Properties predicted by machine learning for known or invented materials

According to ML-r2SCAN with HSE06 band edges, Al on In's site in Al4In2GaNiS8 (Pm) (remark: further charges may be stable) has an acceptor ionization energy (0/1-) of 1.4 eV.

At the ML-r2SCAN with HSE06 band edges level, a vanadium-for-Zr substitution in polar orthorhombic ZrO2 (remark: further charges may be stable) shows an acceptor ionization energy (0/1-) of 2.8 eV.

According to ML-r2SCAN with HSE06 band edges, a Ba vacancy defect in trigonal BaCa5As4 (P-3m1) (remark: further charges may be stable) has an acceptor ionization energy (0/1-) of 0.1 eV.

According to ML-r2SCAN with HSE06 band edges, N on O's site in Mg2CdZnO4 (Pmn21) (remark: further charges may be stable) has an acceptor ionization energy (0/1-) of 2.4 eV.

At the ML-HSE level, an Al-for-Si substitution in monoclinic CaMgSi2O6 (C2/c) (remark: further charges may be stable) shows an acceptor ionization energy (0/1-) of 1.4 eV.

According to ML-HSE, a Se-for-P substitution in orthorhombic CdP2 (Pna21) (remark: further charges may be stable) has an acceptor ionization energy (0/1-) of 1.6 eV.

According to ML-HSE, Cu on Be's site in BeGeN2 (Pna21) (remark: further charges may be stable) has an acceptor ionization energy (0/1-) of 2.2 eV.

According to ML-HSE, a W-for-Nb substitution in monoclinic SrNb2O6 (remark: further charges may be stable) has an acceptor ionization energy (0/1-) of 4.3 eV.

At the ML-r2SCAN+rVV10 with HSE06 band edges level, Li on Zn's site in Ag2ZnSiTe4 (I-4) (remark: further charges may be stable) shows an acceptor ionization energy (0/1-) of 0.0 eV.

According to ML-r2SCAN+rVV10 with HSE06 band edges, As vacancy in MgAl2SbAsSe4 (R3m) (remark: further charges may be stable) has an acceptor ionization energy (0/1-) of 0.8 eV.

At the ML-r2SCAN with HSE06 band edges level, antisite P on the Si sublattice in monoclinic Na2Si3P3 (Pm) (remark: further charges may be stable) shows an acceptor ionization energy (0/1-) of 1.4 eV.

At the ML-HSE level, a Sb-for-Te substitution in trigonal HgCdTe2 (P3m1) (remark: further charges may be stable) shows an acceptor ionization energy (0/1-) of 0.1 eV.

According to ML-HSE, antisite Ag on the Ba sublattice in orthorhombic BaAg2TiS4 (I222) (remark: further charges may be stable) has an acceptor ionization energy (0/1-) of 0.0 eV.

At the ML-HSE level, a S vacancy defect in trigonal Mo2SeS3 (P3m1) (remark: further charges may be stable) shows an acceptor ionization energy (0/1-) of 0.9 eV.

According to ML-r2SCAN with HSE06 band edges, a Se vacancy defect in monoclinic AgAlSeS (Cc) (remark: further charges may be stable) has an acceptor ionization energy (0/1-) of 2.2 eV.

According to ML-r2SCAN with HSE06 band edges, H in an interstitial position in monoclinic PbSeO4 (C2/c) (remark: further charges may be stable) has an acceptor ionization energy (0/1-) of 2.3 eV.